1. B$_4$CO$_4$ in Cmc2$_1$, #36, O$_\text{C}$: ML-r²SCAN with HSE06 band edges (remark: further charges may be stable) trap level E$_t$ − E$_v$ (1-/0) 5.6 eV